A fitted model's guesses for known or invented materials (not simulated directly).

| crystal | symmetry | case | method | remark | result |
|---|---|---|---|---|---|
| Th2TiTe6 | C2/c | (11-2) surface | ML-r2SCAN meta-GGA | - | ionization potential 5.17 eV |
| Ca2SiSe4 | Pnma | C on Se's site | ML-r2SCAN+rVV10 with HSE06 band edges | further charges may be stable | acceptor level (−1/0) above Ev 1.77 eV |